Within ML-r²SCAN, Cs₂U₃O₈(TeO₃)₂ (P1̄) is found to have a total integrated IR intensity of 15926 km/mol.
Within ML-r²SCAN+SOC, CaSc2S4 (Pnma) is found to have a SOC-induced valence-band spin splitting of 0.0 meV.
Pt₃GeSe₅ (Cm) was studied in ML-r²SCAN+rVV10, where its V/N equals 20 Å3/atom.
TlCoTe₄ (P2/m) was studied in ML-r²SCAN, where its interband imaginary permittivity ε″ at 0.5 eV equals 24.
CoP₂O₆ (P3̄1m) was studied in ML-r²SCAN+U, where its effective hole mass parallel to the ab plane equals 8 m_0.
Within ML-r²SCAN, KAlF₄ (P6̄2m) is found to have an electron polaron binding energy of 243 meV.
Ir₂GaSi (P4/mmm) was studied in ML-r²SCAN, where its rms Fermi velocity ⟨v_F²⟩^(1/2) equals 9 ×10⁵ m/s.
Within ML-r²SCAN, Si₄P₄H₄Se₁₅S₅ (Pm) is found to have a maximum IR mode intensity of 1538 km/mol.
EuMnBi (P63/mmc) was studied in ML-r²SCAN+rVV10, where its total solar absorptance of an opaque surface equals 60 %.
Within ML-r²SCAN+rVV10, K2CeI4Cl2 (C2/m) is found to have a cohesive energy per atom of 3.4 eV atom⁻¹.
Within ML-r²SCAN+rVV10 shifted to the HSE06 gap, Cs₃K₃Ge₂WSe₉ (P2/c) is found to have an optical anisotropy Δn (589 nm) of 0.22.
Within ML-r²SCAN, SrIr₂PaAs (I4mm) is found to have a volume-normalised absorption cross-section of a small spherical particle in water over 400–700 nm of 11 μm²/μm³.
Within ML-r²SCAN+rVV10, Re(0001) on an IrSi(010) substrate (remark: this method failed a lab check) is found to have a min(W_sep, 2γ_metal) of 4.7 J/m^2.
LaMgFeBi (Pmmm) was studied in ML-r²SCAN+rVV10, where its interband imaginary permittivity ε″ at 0.75 eV equals 29.
Within ML-r²SCAN+U+rVV10, C₂H₆CuO₆ (P2₁/c) is found to have a Pugh ratio (K/G) of 2.1.
Within ML-r²SCAN, Ba₂Cu₃In₄Ge (P4̄m2) is found to have an interband imaginary permittivity ε″ at 1 eV of 32.
Within ML-r²SCAN, LaAgTeS (P21) is found to have a single-crystal elastic constant C11 of 86 GPa.
Within ML-r²SCAN+U and HSE06, SrPt₂V₂O₈ (I4₁cd) is found to have a maximum effective transverse piezoelectric stress constant of a clamped thin film of 0.30 C/m2.
Within ML-r²SCAN, K₃Na₉TeS₃I₄ (R3) is found to have an average longitudinal optical (LO) phonon energy of 22 meV.
Within ML-r²SCAN, Na₂SrNb₄O₁₂ (P4/nbm) is found to have an in-plane electron effective mass m*ab of 0.8 m_0.
Na₃Bi₂ScTe₆ (C2/m) was studied in ML-r²SCAN+rVV10 shifted to the HSE06 gap, where its E_onset (direct absorption, α = 10/μm) equals 2.3 eV.
V₆RhCa (P4/nmm) was studied in ML-r²SCAN, where its total solar absorptance of an opaque surface equals 39 %.
Within ML-r²SCAN, TiMgIn₆ (P4/mmm) is found to have a smallest principal value of unscreened ħω_p of 4.8 eV.
MgIn₃Ga₄ (C2/m) was studied in ML-r²SCAN, where its cohesive energy per atom equals 2.5 eV atom⁻¹.
ZnGa2In9 (P4/mmm) was studied in ML-r²SCAN, where its single-crystal elastic constant C13 equals 43 GPa.
Within ML-r²SCAN, Nb₁₃Pd₃ (R3̄m) is found to have a 550 nm reflectance of 67 %.
C₁₂H₁₆N₂O₄F (C2) was studied in ML-r²SCAN+rVV10 shifted to the HSE06 gap, where its refractive index n in the crystallographic c direction at λ = 589 nm equals 1.7.
InAs₂Pd₄Au₄ (R3̄m) was studied in ML-r²SCAN, where its worst-axis ρ0λ equals 21 ×10⁻¹⁶ Ω m².
Within ML-HSE, NiV2O6 (P-1) is found to have a saturation magnetisation μ_0M_s of 0.07 T.
FeCo₂Ir₂ (P4/m) was studied in ML-r²SCAN, where its worst-axis ρ0λ equals 13 ×10⁻¹⁶ Ω m².
CaMoF₆ (P1̄) was studied in ML-r²SCAN+U, where its maximum integrated spin magnetization within an atomic sphere equals 1.1 μ_B.
Within ML-r²SCAN+U shifted to the HSE06 gap, ZnGa₁₀Fe₂O₁₉ (R3̄c) is found to have a refractive index at 589 nm (E ⊥ c) of 2.0.